Surrogate-model predictions for possibly hypothetical materials:

According to ML-DFT (r2SCAN), Ni2ZrRu3Ge3 (Amm2) has a net magnetization of 0.00 μ_B/atom.